Estimated by a model fitted to DFT

With ML-predicted HSE06, we obtain for Y occupying one Ga site adjacent to an empty Ga lattice site in wurtzite GaN (remark: shallow levels aren't counted) a 0/-1 ionization level above the VBM of 1.46 eV.
With ML-HSE06, we obtain for substitutional Hf on the Al sublattice next to a Li_i interstitial in α-Al2O3 (remark: shallow levels aren't counted) a +2/+1 charge-state transition energy above the VBM of 6.08 eV.
With ML-estimated HSE06, we obtain for a chromium interstitial beside tungsten at an indium site in bixbyite In2O3 (remark: shallow levels aren't counted) a thermodynamic +2/+1 level above the valence band of 2.48 eV.
With surrogate HSE06, we obtain for a F atom occupying an O site next to an extra, interstitial Mn atom in monoclinic HfO2 [P21/c] (remark: shallow levels aren't counted) a 0/-1 ionization level above the VBM of 5.37 eV.
With ML-estimated HSE06, we obtain for the F_i-F_i pair in BN [F-43m] (remark: shallow levels aren't counted) a +1/0 thermodynamic level (from VBM) of 0.62 eV.
Calculations on a complex of Sr on the Al site and Y substituting for Al in w-AlN with ML-estimated HSE06 (remark: shallow levels aren't counted) yield a transition level for 0/-1 relative to the VBM of 1.27 eV.
With ML-predicted HSE06, we obtain for a nearest-neighbor pair of an extra, interstitial Cr atom and a N atom occupying an O site in α-quartz SiO2 (remark: shallow levels aren't counted) a ε(+2/+1) − E_V of 0.85 eV.
With ML-estimated HSE06, we obtain for P on O's site next to Sn on Ga's site in monoclinic Ga2O3 (remark: shallow levels aren't counted) a +4/+2 charge-state transition energy above the VBM of 1.35 eV.
With ML-HSE06, we obtain for Li in place of one Zr atom next to substitutional Nb on the Zr sublattice in monoclinic ZrO2 [P21/c] (remark: shallow levels aren't counted) a transition level above valence band (-3/-4) of 5.07 eV.
Calculations on O at an interstitial site and K on the Si sublattice side by side in c-Si with estimated HSE06 (remark: shallow levels aren't counted) yield a ε(0/-1) above the valence band maximum of 0.75 eV.
Calculations on Cd on Ge's site next to a vacancy of O in rutile GeO2 [P42/mnm] with surrogate HSE06 (remark: shallow levels aren't counted) yield a 0/-2 thermodynamic level (from VBM) of 3.28 eV.
With estimated HSE06, we obtain for the Mo_Sn-Mn_i complex in rutile SnO2 (remark: shallow levels aren't counted) an energy of the +4/+3 transition above the valence band top of 0.97 eV.
Calculations on a Li interstitial beside a C atom occupying a La site in hexagonal La2O3 with ML-predicted HSE06 (remark: shallow levels aren't counted) yield a -4/-5 thermodynamic level (from VBM) of 5.14 eV.
With surrogate HSE06, we obtain for Mg at a site normally held by Be directly beside substitutional La on the Be site in wurtzite BeO (remark: shallow levels aren't counted) a transition level above valence band (-1/-3) of 9.12 eV.